Every entry in this file is a machine-learned estimate of what the listed functional would return, not a calculated or measured result. Some random noise has been added.

The ML-r2SCAN result for the best-site segregation energy of an interstitial F atom at the junction of CuGa2 and Si(111) (remark: an idealized interface) is -1.08 eV.
Our ML-HSE06 estimate of the binding energy (neutral pair relative to its separate neutral parts, positive if bound) for a complex of interstitial Ag and the F interstitial at nearest-neighbour separation in Hf0.5Zr0.5O2 in hafnia's polar orthorhombic form, with Hf and Zr in alternate (001) planes is 4.19 eV.
Q: What is the ML-r2SCAN+rVV10 separation energy per unit area (after relaxation, impurity kept on the side that minimizes the energy) for an overlayer of Sn(100) on MoB2(10-14) (rhombohedral MoB2 structure) with Ti at 4.3 atoms per nm² at the buried interface (remark: this method has passed no lab check, and failed one on pairs that react)? A: 2.42 J/m².
Estimated neutral-pair binding energy (positive when the pair is more stable than its separate neutral parts) for the Ca vacancy in CaF2 (Fm-3m) after capturing the S interstitial (ML-HSE06): about 5.96 eV.
System: a layer of Al(111) on a substrate of Nb-ended aluminium diboride-type NbB2(0001) with 0.89 ML of Cl sandwiched between them (remark: not checked against measurements); functional: ML-r2SCAN; relaxed film-substrate work of separation: 0.7 J/m².
In the case of an interface holding S at a coverage of 0.22 ML between Pt(001) and rock salt-type KCl(110) (remark: this method failed a lab check: a work of adhesion's change between two substrates), the relaxed work of separation (cost per unit area of detaching the film, with the impurity on the more favourable face) from ML-r2SCAN+rVV10 is 0.4 J/m2.
Checked the ML-r2SCAN+rVV10 relaxed separation energy per unit area for an overlayer of Ir(111) on ZrO2(111) (baddeleyite structure) with 2.0 atoms of N per square nanometre at the buried interface (remark: this method failed a lab check: a work of adhesion's change between two substrates) and got 1.24 J/m2.
The neutral complex binding energy for a defect pair in rutile GeO2 with the Cr-on-Ge substitution next to the Se-on-O substitution, according to ML-HSE06, is about 1.2 eV.
